| crystal | symmetry | functional | elastic stiffness constant C13 [GPa] |
|---|---|---|---|
| monoclinic Mg4Pd2Pt3 | C2/m | ML-DFT-r2SCAN | 83 |
| K2Mg3Sn2S8 | Aea2 | ML-r2SCAN+rVV10 | 16 |